Estimates for ideal, clean interfaces

We ran ML-r²SCAN+rVV10 on I41md NbAs(001) on R-3m Th3N4(01-15) (remark: this method failed a lab check: work of separation) and found that its interface separation energy is 2.2 J/m².
When PbSe (111) grown on WSe$_{2}$ (0001) is calculated with ML-r²SCAN+rVV10, the interface separation energy is 0.3 J/m².
We ran ML-r²SCAN+rVV10 on Au (110) grown on BaAg$_{5}$ (0001) and found that its interface separation energy is 2.4 J/m².
When Be (0001)/NiGe (210) (MnP type) is calculated with ML-r²SCAN+rVV10 (remark: this method has passed no lab check, and failed one on pairs that react), the work of interfacial separation per unit area is 2.7 J/m².